# Approximate values from a learned model for real and hypothetical materials (not calculations)

- Bi40F4H24N2O8Rh2 (P-1): ML-r2SCAN+rVV10 shifted to the HSE06 gap direct absorption at 589 nm 18.4 per μm
- FMgO4Ru (C2/m): ML-r2SCAN shifted to the HSE06 gap direct absorption at 589 nm 0.6 per μm
- BaF7Nb (P-1): ML-r2SCAN shifted to the HSE06 gap direct absorption at 589 nm 0.0 per μm
- Cs3S3TaTe (R3m): ML-r2SCAN+rVV10 shifted to the HSE06 gap direct absorption at 589 nm 0.0 per μm
- C7H7N3OS (P-1): ML-r2SCAN+rVV10 shifted to the HSE06 gap direct absorption at 589 nm 0.0 per μm
- RbCdAs (P213): ML-r2SCAN shifted to the HSE06 gap direct absorption at 589 nm 15.1 per μm
- B2Cs2O6Zr (C2/c): ML-r2SCAN+rVV10 shifted to the HSE06 gap direct absorption at 589 nm 0.0 per μm
- BC5I2MnO5 (Fdd2): ML-r2SCAN+U+rVV10 shifted to the HSE06 gap direct absorption at 589 nm 0.0 per μm
- Bi2F8Zn (C2/m): ML-r2SCAN shifted to the HSE06 gap + SOC direct absorption at 589 nm 0.0 per μm
- C14H14N4O7 (P21): ML-r2SCAN+rVV10 shifted to the HSE06 gap direct absorption at 589 nm 0.0 per μm
- C15H18F2O (C2): ML-r2SCAN+rVV10 shifted to the HSE06 gap direct absorption at 589 nm 0.0 per μm
- Cs4F12Li2MnMo (P21/m): ML-r2SCAN+U+rVV10 shifted to the HSE06 gap direct absorption at 589 nm 0.0 per μm
- Ga5Lu6O24Sc5 (P42/nmc): ML-r2SCAN shifted to the HSE06 gap direct absorption at 589 nm 0.0 per μm
- KLi3FeF7 (Fmm2): ML-r2SCAN+U shifted to the HSE06 gap direct absorption at 589 nm 0.0 per μm
- F8Sc2Zn (C2/m): ML-r2SCAN shifted to the HSE06 gap direct absorption at 589 nm 0.0 per μm
- Ag4HfSe10Sr4Zr (C2/m): ML-r2SCAN+rVV10 shifted to the HSE06 gap direct absorption at 589 nm 6.4 per μm